Estimated by a model fitted to DFT

- I4/mcm Co2B(101) on P63/mcm Zr5Ge3(0001): ML-estimated r2SCAN+rVV10 work of separation 3.71 J m⁻²
- P63/mmc Ti3SiC2(10-12) on Pnma NiSi(111): ML-estimated r2SCAN+rVV10 work of separation 3.18 J m⁻²
- corundum-type Al2O3(0001)–Au(001) interface: ML-estimated r2SCAN+rVV10 (remark: this method failed a lab check: a work of adhesion's change between two substrates) work of separation 0.98 J m⁻²
- O-terminated PtCoO2(0001)–Sn(100) interface: ML-estimated r2SCAN+rVV10 (remark: this method has passed no lab check, and failed one on pairs that react) work of separation 2.47 J m⁻²
- Pm-3m SrTiO3(100) on F-43m InSb(110): ML-estimated r2SCAN+rVV10 work of separation 0.46 J m⁻²
- film of Cmcm ScGe(001) on I4/mmm Pt2Si(101): ML-estimated r2SCAN+rVV10 work of separation 2.7 J m⁻²
- film of Pm-3m HfRu(110) on P4/nmm BiOCl(001): ML-estimated r2SCAN+rVV10 (remark: this method failed a lab check: work of separation) work of separation 0.82 J m⁻²
- film of Fm-3m Al(100) on C2/m Ni3Sn4(20-1): ML-estimated r2SCAN+rVV10 work of separation 2.24 J m⁻²
- film of Im-3m Nb(100) on I4/mcm CuAl2(101): ML-estimated r2SCAN+rVV10 work of separation 3.92 J m⁻²
- film of P4_2/mnm TaO2(101) on Fd-3m SrPd2(111): ML-estimated r2SCAN+rVV10 work of separation 2.1 J m⁻²
- film of P6_3/mmc AuSn(0001) on P6_3/mmc Ti3Al(0001): ML-estimated r2SCAN+rVV10 work of separation 3.14 J m⁻²
- film of Fm-3m Co2FeGa(111) on Im-3m Cr(100): ML-estimated r2SCAN+rVV10 work of separation 4.59 J m⁻²